Predictions of a model fitted to DFT for known or invented materials:

When a nickel atom occupying a scandium lattice site (NiSc) in ScSbSe3 [R3m] (in the growth limit that most favours this defect) is calculated with ML-r2SCAN+rVV10 with HSE06 band edges (remark: further charges may be stable), the formation energy with Fermi level in mid gap is 0.13 eV.
We ran ML-r2SCAN with HSE06 band edges on interstitial Y in GdYO2Cl2 [P4mm] (in the growth that favours it most) (remark: further charges may be stable) and found that its formation energy with Fermi level in mid gap is 2.66 eV.
We ran ML-r2SCAN with HSE06 band edges on a vacancy on the copper sublattice (VCu) in Cu2MgGeSe2S2 [C2] (in the growth limit that most favours this defect) (remark: further charges may be stable) and found that its formation energy with Fermi level in mid gap is 0.25 eV.
We ran ML-r2SCAN with HSE06 band edges on Ge on Sb's site in MgSb2 [I4122] (in the growth that favours it most) (remark: further charges may be stable) and found that its formation energy with Fermi level in mid gap is 1.00 eV.
When interstitial selenium (Se_i) in Zn4SeO3 [R3m] (in the growth limit that most favours this defect) is calculated with ML-r2SCAN with HSE06 band edges (remark: further charges may be stable), the formation energy with Fermi level in mid gap is 3.16 eV.
When a lanthanum atom occupying a copper lattice site (LaCu) in copper aluminum oxide [R-3m] (in the growth limit that most favours this defect) is calculated with ML-r2SCAN with HSE06 band edges (remark: further charges may be stable), the formation energy with Fermi level in mid gap is 6.20 eV.
When S on O's site in Bi2OS2 [P-1] (in the growth that favours it most) is calculated with ML-r2SCAN+rVV10 with HSE06 band edges (remark: further charges may be stable), the formation energy with Fermi level in mid gap is 1.15 eV.
When hydrogen in an interstitial position (H_i) in Hg2Ge2AsP3 [C2] is calculated with an ML model of the study of a defect (r2SCAN, against HSE06's band edges) (remark: further charges may be stable), the defect's formation energy in mid-gap, under the growth that favours it is 1.01 eV.
When a vacancy on the lutetium sublattice (VLu) in Lu4MnS7 [C2/m] (in the growth limit that most favours this defect) is calculated with ML-r2SCAN+rVV10 with HSE06 band edges (remark: further charges may be stable), the formation energy with Fermi level in mid gap is 1.25 eV.
We ran ML-r2SCAN with HSE06 band edges on a zirconium atom occupying a niobium lattice site (ZrNb) in double perovskite Sr2DyNbO6 (in the growth limit that most favours this defect) (remark: further charges may be stable) and found that its formation energy with Fermi level in mid gap is -0.47 eV.
When a cobalt-on-tantalum antisite defect (CoTa) in cobalt tantalate [C2/m] (in the growth limit that most favours this defect) is calculated with ML-r2SCAN with HSE06 band edges (remark: further charges may be stable), the formation energy with Fermi level in mid gap is 1.13 eV.
We ran ML-r2SCAN+rVV10 with HSE06 band edges on a niobium atom occupying a molybdenum lattice site (NbMo) in molybdenum sulfide selenide [P-3m1] (in the growth limit that most favours this defect) (remark: further charges may be stable) and found that its formation energy with Fermi level in mid gap is -0.33 eV.
We ran ML-r2SCAN with HSE06 band edges on a substitutional indium atom (InSi) in silicon [Cmcm] (in the growth limit that most favours this defect) (remark: further charges may be stable) and found that its formation energy with Fermi level in mid gap is 1.14 eV.
When Ge on B's site in BN [F-43m] is calculated with an ML model of the study of a defect (r2SCAN, against HSE06's band edges, with one trapped carrier's self-interaction removed) (remark: further charges may be stable), the defect's formation energy in mid-gap, under the growth that favours it is 5.07 eV.
We ran ML-r2SCAN with HSE06 band edges on O vacancy in BaTiO3 [I4/mcm] (in the growth that favours it most) (remark: further charges may be stable) and found that its formation energy with Fermi level in mid gap is -2.71 eV.
When a vacancy on the oxygen sublattice (VO) in lithium scandium pyrophosphate [P2_1] (in the growth limit that most favours this defect) is calculated with ML-r2SCAN with HSE06 band edges (remark: further charges may be stable), the formation energy with Fermi level in mid gap is 1.28 eV.
We ran ML-r2SCAN+rVV10 with HSE06 band edges on Ni on As's site in As2Te3 [C2/m] (in the growth that favours it most) (remark: further charges may be stable) and found that its formation energy with Fermi level in mid gap is 0.80 eV.
We ran ML-r2SCAN with HSE06 band edges on Np on Sr's site in Sr3NpO6 [R-3] (in the growth that favours it most) (remark: further charges may be stable) and found that its formation energy with Fermi level in mid gap is 0.26 eV.
When interstitial beryllium (Be_i) in Be4Te3Se [P-4m2] (in the growth limit that most favours this defect) is calculated with ML-r2SCAN with HSE06 band edges (remark: further charges may be stable), the formation energy with Fermi level in mid gap is 3.41 eV.
We ran ML-r2SCAN+rVV10 with HSE06 band edges on a dysprosium atom occupying a magnesium lattice site (DyMg) in MgHg2Se3 [Imm2] (in the growth limit that most favours this defect) (remark: further charges may be stable) and found that its formation energy with Fermi level in mid gap is 0.48 eV.
When a bismuth atom occupying a silicon lattice site (BiSi) in silicon carbide [P6_3mc] is calculated with an ML model of the study of a defect (r2SCAN, against HSE06's band edges) (remark: further charges may be stable), the defect's formation energy in mid-gap, under the growth that favours it is 5.33 eV.
We ran an ML model of the study of a defect (r2SCAN+rVV10, against HSE06's band edges, with one trapped carrier's self-interaction removed) on an arsenic atom occupying a zirconium lattice site (AsZr) in PdZr2O5 [C2/c] (remark: further charges may be stable) and found that its defect's formation energy in mid-gap, under the growth that favours it is 1.33 eV.
When a chlorine atom occupying an oxygen lattice site (ClO) in Li4WO5 [P-1] (in the growth limit that most favours this defect) is calculated with ML-r2SCAN with HSE06 band edges (remark: further charges may be stable), the formation energy with Fermi level in mid gap is 0.71 eV.
We ran an ML model of the study of a defect (r2SCAN, against HSE06's band edges, with one trapped carrier's self-interaction removed) on aluminum in an interstitial position (Al_i) in zirconia [P4/nmm] (remark: further charges may be stable) and found that its defect's formation energy in mid-gap, under the growth that favours it is -1.14 eV.